Ca2Cu9Pt (space group Immm) | ML-r²SCAN | ΔHf -0.18 eV per atom
ScTa₂W₃Re₄ (space group P4mm), (101) facet | ML-r²SCAN | work function Φ 4.05 eV
amorphous Si77Ge23 oxynitride with 8% N | ML-r²SCAN (remark: a learned potential made the glass) | εs 4.54
Pnma TiSi(001) on P63mc CdSe(10-10) | ML-r2SCAN+rVV10 with HSE06 band edges (remark: this method failed a lab check) | Schottky barrier to the conduction band -0.04 eV